ML-r²SCAN gives Cr2Rh (space group Cmcm) a density of 8.63 g/cm³.